Sc4C3 (I-43d, cubic), Sc vacancy diffusion, ion charge: 3, path: the easiest | ML-r²SCAN on a learned potential's paths | activation barrier for hopping 0.92 eV